# A fitted model's guesses

| formula | symmetry | functional | solar absorptance α_s (opaque) [%] |
|---|---|---|---|
| NiPd₃Zn₄ | I4/mmm, tetragonal | ML-r2SCAN meta-GGA | 32.8 |
| Hf₄CuGa₃ | Pmm2, orthorhombic | ML-r2SCAN meta-GGA | 45.3 |
| La₂Rh₄GeSi₃ | P-4m2, tetragonal | ML-r2SCAN meta-GGA | 42.0 |
| Er₂Pt₉Ga₃ | C2/c, monoclinic | ML-r2SCAN meta-GGA | 41.2 |
| Pd6LiPt | P4/mmm | ML-r2SCAN meta-GGA | 26.0 |
| ZrNb₃Al₂ | P-3m1, trigonal | ML-r2SCAN meta-GGA | 40.0 |
| Y₆Tl₃AgPt₁₁ | Immm, orthorhombic | ML-r2SCAN meta-GGA | 39.8 |
| TiRh₂Sb | Cmcm, orthorhombic | ML-r2SCAN meta-GGA | 45.4 |
| Ti₅Ge₂Sb | Pm, monoclinic | ML-r2SCAN meta-GGA | 47.0 |
| HfIrPdAl | F-43m, cubic | ML-r2SCAN meta-GGA | 45.1 |
| Ca₂Ir₆P₃ | P-62m, hexagonal | ML-r2SCAN meta-GGA | 47.2 |
| GaTi₄O₈ | C2/m, monoclinic | ML-r2SCAN meta-GGA | 78.2 |